Values estimated by a neural network for materials that may not exist (not calculations)

Task: estimate the ML-r²SCAN result for trigonal BaCu₂GeSe₄ (P3₁21, trigonal).
Answer: hole effective mass mh* in the (001) plane 1.01 m0

Task: estimate the ML-r²SCAN result for DyHS (P63/mmc).
Answer: hole effective mass mh* in the (001) plane 0.283 m0

Task: estimate the ML-r²SCAN+rVV10 result for Ba3SnS5 (I4/mcm).
Answer: hole effective mass mh* in the (001) plane 1.04 m0

Task: estimate the ML-r²SCAN+rVV10 result for tetragonal MgFeS₂ (P-4m2, tetragonal).
Answer: hole effective mass mh* in the (001) plane 7.3 m0

Task: estimate the ML-r²SCAN+rVV10 result for rhombohedral ordered Cs₀.₃₇₅K₀.₆₂₅H (R-3m, rhombohedral).
Answer: hole effective mass mh* in the (001) plane 1.17 m0

Q: What does ML-r²SCAN+rVV10 give for rhombohedral KLaZn₂Cl₈ (R3, rhombohedral)?
A: The hole effective mass mh* in the (001) plane is 8.0 m0.

Task: estimate the ML-r²SCAN+rVV10 result for rhombohedral Na₂SrPbCl₆ (R3, rhombohedral).
Answer: hole effective mass mh* in the (001) plane 6.1 m0

Q: What does ML-r²SCAN give for trigonal NaSr₂TcH₆ (P-3m1, trigonal)?
A: The hole effective mass mh* in the (001) plane is 11.3 m0.

Task: estimate the ML-r²SCAN result for tetragonal Na₂SrPbO₄ (I-42m, tetragonal).
Answer: hole effective mass mh* in the (001) plane 4.1 m0

Q: What does ML-r²SCAN give for tetragonal YGaO₃ (P4/mbm, tetragonal)?
A: The hole effective mass mh* in the (001) plane is 1.76 m0.

Task: estimate the ML-r²SCAN result for tetragonal NiAu₂O₄ (I4₁/a, tetragonal).
Answer: hole effective mass mh* in the (001) plane 3.4 m0

Task: estimate the ML-r²SCAN result for tetragonal RaBr₂F₈ (P4₁2₁2, tetragonal).
Answer: hole effective mass mh* in the (001) plane 17.8 m0

Q: What does ML-r²SCAN+rVV10 give for tetragonal K₂CaCdAs₂ (P-4m2, tetragonal)?
A: The hole effective mass mh* in the (001) plane is 0.98 m0.

Q: What does ML-r²SCAN give for tetragonal Be(BH₄)₂ (I4₁22, tetragonal)?
A: The hole effective mass mh* in the (001) plane is 2.77 m0.

Task: estimate the ML-r²SCAN+rVV10 result for Na2SrAg2Sb2 (R-3m).
Answer: hole effective mass mh* in the (001) plane 0.152 m0

Task: estimate the ML-r²SCAN+rVV10 result for tetragonal Rb₂PtBrCl₅ (I4mm, tetragonal).
Answer: hole effective mass mh* in the (001) plane 2.75 m0

Task: estimate the ML-r²SCAN result for tetragonal ordered Sr₀.₅Ca₀.₅NiF₄ (I-4, tetragonal).
Answer: hole effective mass mh* in the (001) plane 18.7 m0

Q: What does ML-r²SCAN give for Zn2Ge3 (P-4c2)?
A: The hole effective mass mh* in the (001) plane is 0.32 m0.

Q: What does ML-r²SCAN give for tetragonal Li₃La₃Y₄Cr₆O₃₀ (I-4m2, tetragonal)?
A: The hole effective mass mh* in the (001) plane is 8.0 m0.

Task: estimate the ML-r²SCAN result for trigonal CsTlSnF₆ (P-31c, trigonal).
Answer: hole effective mass mh* in the (001) plane 7.2 m0

Q: What does ML-r²SCAN+rVV10 give for trigonal Rb₂NaSbBr₆ (P-3m1, trigonal)?
A: The hole effective mass mh* in the (001) plane is 2.80 m0.

Task: estimate the ML-r²SCAN+U result for rhombohedral Ba₂AlOsO₆ (R-3m, rhombohedral).
Answer: hole effective mass mh* in the (001) plane 4.0 m0

Task: estimate the ML-r²SCAN result for tetragonal Ba₂YO₃F (P4/nmm, tetragonal).
Answer: hole effective mass mh* in the (001) plane 1.34 m0

Q: What does ML-r²SCAN+U give for Rb2CoF4 (I4/mmm)?
A: The hole effective mass mh* in the (001) plane is 23.8 m0.

Task: estimate the ML-r²SCAN result for tetragonal Zr₂Ni₂GaSb (I-42d, tetragonal).
Answer: hole effective mass mh* in the (001) plane 1.24 m0

Task: estimate the ML-r²SCAN+U result for tetragonal Na₂CaPuF₈ (I-4m2, tetragonal).
Answer: hole effective mass mh* in the (001) plane 13.2 m0

Task: estimate the ML-r²SCAN+rVV10 result for MgSe (R-3m).
Answer: hole effective mass mh* in the (001) plane 2.54 m0

Task: estimate the ML-r²SCAN+U result for Li2WF6 (P42/mnm).
Answer: hole effective mass mh* in the (001) plane 8.9 m0

Q: What does ML-r²SCAN give for rhombohedral Er₂Zn(SeO₃)₂ (R-3m, rhombohedral)?
A: The hole effective mass mh* in the (001) plane is 1.78 m0.

Task: estimate the ML-r²SCAN result for tetragonal Tl₄O₄(AsO₄)Br (P4₂/m, tetragonal).
Answer: hole effective mass mh* in the (001) plane 5.3 m0

Task: estimate the ML-r²SCAN+U result for Zr2LuO4 (P4122).
Answer: hole effective mass mh* in the (001) plane 5.2 m0

Q: What does ML-r²SCAN give for SiGaPN4 (R3)?
A: The hole effective mass mh* in the (001) plane is 2.19 m0.